Predictions of a model fitted to DFT for possibly hypothetical materials (not simulated directly).

[ML-DFT-r2SCAN] orthorhombic SnTc₂Tl₄Sc (Fmm2): ω_p = 3.0 eV
[ML-DFT-r2SCAN] tetragonal Y₁₂Ta₂Tc₂As₃Au₉ (I-4): ω_p = 1.7 eV
[ML-r2SCAN+rVV10, from the Fermi surface] CaLa2InO (P4/mmm): average plasma frequency ω_p = 3.1 eV
[ML-DFT-r2SCAN] hexagonal Ga₃Ir₂LiTi₃ (P-62m): ω_p = 1.6 eV
[ML-DFT-r2SCAN] triclinic Sn₃Pd₂Ti₃ (P1): ω_p = 1.6 eV
[ML-DFT-r2SCAN] Sr3Ge2Ga2 (C2/m): ω_p = 2.6 eV
[ML-DFT-r2SCAN] trigonal Zr₇CaTe₈P₈ (P321): ω_p = 2.4 eV
[ML-r2SCAN, from the Fermi surface] monoclinic Nb₄O₇F₅ (C2/m): average plasma frequency ω_p = 2.5 eV
[ML-DFT-r2SCAN] cubic Ag₄LaCa (F-43m): ω_p = 4.0 eV
[ML-DFT-r2SCAN] orthorhombic Pd₅Ni₂Fe (Pbam): ω_p = 5.3 eV
[ML-DFT-r2SCAN] orthorhombic Ni₂InBe₄Zr₂Y (Pmma): ω_p = 3.1 eV
[ML-DFT-r2SCAN] rhombohedral AlInZn₂La₄ (R-3m): ω_p = 2.7 eV
[ML-DFT-r2SCAN] rhombohedral TiEuAs₂ (R-3m): ħω_p (r²SCAN) = 2.2 eV
[ML-DFT-r2SCAN] hexagonal Ag₂Sc₅HfGe₂ (P-6m2): ω_p = 2.2 eV
[ML-DFT-r2SCAN] tetragonal ScRhZr₄ (I422): ω_p = 2.7 eV
[ML-DFT-r2SCAN] tetragonal TaZr₈Hf₅N₁₂ (P4/mmm): ω_p = 7.1 eV
[ML-DFT-r2SCAN] Li14GaSb (P-6m2): ω_p = 4.0 eV
[ML-DFT-r2SCAN] monoclinic Pd₁₆RuSi₁₅ (Cm): ω_p = 3.3 eV
[ML-DFT-r2SCAN] tetragonal W₂Mo₃Ta₂Sc (P4/mmm): ω_p = 5.5 eV
[ML-DFT-r2SCAN] W25Mo3GeAs (P4mm): ω_p = 4.3 eV
[ML-DFT-r2SCAN] tetragonal GaZn₂Ti₃ (P4/mmm): ω_p = 4.0 eV
[ML-DFT-r2SCAN] tetragonal In₂Y₂La (P4/mbm): ω_p = 2.5 eV
[ML-DFT-r2SCAN] ZnIn6Sn2 (C2/m): ω_p = 7.1 eV
[ML-DFT-r2SCAN] orthorhombic FeTbGe (Pmn2₁): ħω_p (r²SCAN) = 1.6 eV